Approximate values from a learned model for known or invented materials (not simulated directly):

We ran ML-r2SCAN on Ag and Al on each other's sites in Ag2Al2SeS3 [C2] (charge: 0) and found that its close anti-site pair energy is 1.9 eV.